{"formula": "Zn2FeO4", "sg": "Cmmm", "case": "at 300 K", "xc": "ML-r²SCAN+U", "isotopically pure lattice thermal conductivity [W/(m K)]": 10.6}
{"formula": "Li4MgZnH8", "sg": "No. 11", "case": "temperature: 300", "xc": "ML-r²SCAN+rVV10", "mean lattice thermal conductivity with one isotope of each element at 300 K by the Boltzmann equation in r2SCAN [W/(m K)]": 3.5}
{"formula": "CdLa2Se4", "sg": "No. 227", "case": "temp. 300 K", "xc": "ML-r2SCAN", "isotopically pure lattice thermal conductivity [W/(m K)]": 2.34}
{"formula": "BaPb(BO3)2", "sg": "No. 148", "case": "temp. 300 K", "xc": "ML-r²SCAN+rVV10", "isotopically pure lattice thermal conductivity [W/(m K)]": 2.89}